The following values are all machine-learning estimates of the named functional's results, rather than calculations or measurements. Some random noise has been added.

Estimated relaxed film-substrate work of separation for the TiN (001)/sinoite-structured Si$_2$N$_2$O (110) interface with Al at a dose of 1.1e15 cm^-2 (remark: this method failed its lab check) (ML-estimated r2SCAN+rVV10): 1.8 J/m^2.
For V (110) on ZrO$_2$ (110) (polar orthorhombic hafnia type) with a sheet density of 1.1e15 Zr atoms per cm² trapped beneath the film (remark: this method failed a lab check: a work of adhesion's change between two substrates), the ML-estimated r2SCAN+rVV10 work of separation is 2.2 J/m^2.
Next is a layer of Pd (111) on a substrate of wurtzite-structured ZnO (11-20) with 4.6e14 Cl atoms per square centimetre sandwiched between them (remark: not checked against measurements), where ML-estimated r²SCAN puts the interfacial work of separation (both surfaces relaxed, impurity retained by the one that binds it more strongly) at about 0.1 J/m^2.
ML-estimated r2SCAN+rVV10 | Tl (0001) bonded to B-terminated CuAl2-structured W$_2$B (001) with H at a dose of 8.9e14 cm^-2 in between (remark: this method has passed no lab check, and failed one on pairs that react) | relaxed film-substrate work of separation | about 1.0 J/m^2
Checked the ML-estimated r2SCAN+rVV10 work of separation (relaxed, with the impurity staying on whichever surface gives the lower energy) for β-YF3-structured YF$_3$ (111) covered first with H at an areal density of 3.4 nm^-2 and then with RuAl (110) (remark: this method failed a lab check: a work of adhesion's change between two substrates) and got 0.5 J/m^2.
We report the ML-estimated r²SCAN relaxed interfacial work of separation for the interface between Rh (001) and spinel-structured ZnGa$_2$O$_4$ (001) containing 10.1 atoms of F per square nanometre (remark: not checked against measurements) as 0.5 J/m^2.
Density functional theory with ML-estimated r2SCAN+rVV10 puts the separation energy per unit area (after relaxation, impurity kept on the side that minimizes the energy) for HfO$_2$ (210) (polar orthorhombic hafnia type) covered first with S at 6.1 atoms per nm² and then with Ag (001) (remark: this method failed a lab check: a work of adhesion's change between two substrates) at about 0.90 J/m^2.
We consider an interface holding N at a coverage of 3/4 ML between W (110) and cubic perovskite-structured SrMoO$_3$ (110) (remark: this method has passed no lab check, and failed one on pairs that react), for which the ML-estimated r2SCAN+rVV10 relaxed separation work (lower of the values for leaving the impurity on the film or on the substrate) is 2.3 J/m^2.
For the Os (0001)/B-type pentoxide-structured Nb$_2$O$_5$ (111) interface after the addition of a sheet density of 9.9e14 Mn atoms per cm² (remark: not checked against measurements), ML-estimated r²SCAN gives the relaxed work of separation (cost per unit area of detaching the film, with the impurity on the more favourable face) as 2.06 J/m^2.
